crystal  symmetry  system  method  result
AgCuCdGeSe₄  Pc, No. 7  neutral missing copper atom, Cu-rich  ML-r²SCAN  formation energy E_f 0.36 eV
HoCr₂CoSiB  Pnma, No. 62  (101)-oriented surface  ML-r²SCAN  specific surface energy 2.07 J m⁻²
Dy₂Y₂GeO₈  R3c, No. 161  -  ML-PBE0  electronic part of the relative permittivity (ε_el) 3.69
Tb₆Ni₂Hg  Immm, No. 71  diffusion of interstitial nickel, path: the easiest  ML-r2SCAN on a learned potential's paths  migration energy barrier 0.68 eV
BeSiB₂P₄  I-4, No. 82  -  ML-r²SCAN  effective hole mass 0.40 m₀
CuMg2Pt  Cmcm  (010) surface  ML-r²SCAN  ΔE_CO* (r2SCAN) -0.79 eV
BaAg₄Cd  P6/mmm, No. 191  (10-13)-oriented surface  ML-GGA-PBEsol  specific surface energy 0.75 J m⁻²
amorphous silicon strontium lanthanum tantalum oxide (Si₀.₅₁Sr₀.₂₁La₀.₂Ta₀.₀₈O₁.₇₃)  -  -  an ML model of a learned potential  density 4.18 g/cm³